Every entry in this file is a machine-learned estimate of what the listed functional would return, not a calculated or measured result. Some random noise has been added.

For the solute segregation energy (energy with the dopant at its preferred interface site less that with it in the semiconductor) of VGe2 on Si(111) with the Sb-on-Si substitution at the interface (remark: an idealized interface), ML-r2SCAN yields -0.4 eV.
Note on an interstitial Li atom at the Si(110) face beneath a layer of Ta (remark: an idealized interface): dopant segregation energy with ML-r2SCAN is -0.75 eV.
Our ML-r2SCAN estimate of the segregation energy per atom (most stable interface position minus a position inside the semiconductor) for Sb occupying one Ge site sitting between the Ru film and the Ge(111) surface (remark: an idealized interface) is about -1.3 eV.
For one N atom in place of a host Ge atom at the boundary between Ge(111) and a film of ZrSi2 (C49) (remark: an idealized interface), ML-r2SCAN gives the segregation energy per atom (most stable interface position minus a position inside the semiconductor) as -4.1 eV.
Note that the ML-r2SCAN dopant segregation energy for one Hf atom in an interstitial position at the buried interface of ErSi-covered Si(110) (remark: an idealized interface) is about -1.2 eV.
System: the Pd interstitial at an interface site in the TaSi2/Ge(111) stack (remark: an idealized interface); functional: ML-r2SCAN; energy of segregation (dopant at the optimal interface site minus dopant in the semiconductor): about -2.1 eV.
For Ta2Si on Si(001) with an extra Cr atom between lattice sites at the interface (remark: an idealized interface), the dopant segregation energy (best interface site relative to the semiconductor interior, negative if the interface is preferred) expected from ML-r2SCAN is about -2.47 eV.
Our ML-r2SCAN estimate of the interfacial segregation energy for the amorphous Al2Ti2O7/Si(001) heterointerface hosting As on a host lattice site (remark: an idealized interface; a learned potential made the glass) is about -0.4 eV.
The predicted interface segregation energy (referenced to the dopant inside the semiconductor, negative if the best interface site attracts it) for an extra Zn atom between lattice sites at the junction of TiPt3 and Si(111) (remark: an idealized interface), using ML-r2SCAN, is -2.5 eV.
The entry for the In-on-Ge substitution at the interface of Ge(001) with an overlayer of amorphous TiZrO4 (remark: an idealized interface; a learned potential made the glass) records the ML-r2SCAN segregation energy (final minus initial energy as the dopant leaves the semiconductor interior for the best interface site) as -0.60 eV.
If you need the segregation energy (energy change on moving the dopant from inside the semiconductor to its most stable interface site) for Al on the Si sublattice in the interfacial region of Co/Si(001) (remark: an idealized interface), ML-r2SCAN gives about -1.38 eV.
The table lists the ML-r2SCAN energy of segregation (dopant at the optimal interface site minus dopant in the semiconductor) for the Te-on-Si substitution at the interface that Si(111) forms with Li (remark: an idealized interface) as -2.9 eV.
As for Al on the Ge sublattice placed at the C49-TiSi2 (C49)-on-Ge(001) interface (remark: an idealized interface), the interfacial segregation energy with ML-r2SCAN comes out at about -0.48 eV.
Question: For an interface between PdCu3 (relaxed from COD 5910109) and Si(111) containing a substitutional C atom (remark: an idealized interface), what is the interfacial segregation energy (energy at the preferred interface site, taking the semiconductor interior as zero) in ML-r2SCAN? Answer: -1.1 eV.
